| compound | space group | system | functional | surface energy [J/m²] |
|---|---|---|---|---|
| Si$_3$Pt$_4$Mn | P4/mmm, no. 123 | (110) surface plane | ML-r2SCAN meta-GGA | 1.03 |